Estimated by a model fitted to DFT

compound & system & method & fixed-charge binding energy (q = -2) [eV] \\
\hline
Hf0.5Zr0.5O2 in hafnia's polar orthorhombic form, with Hf and Zr in alternate (001) planes & Hf in place of one O atom beside Ge substituting for Hf & ML-predicted HSE06 & 2.3 \\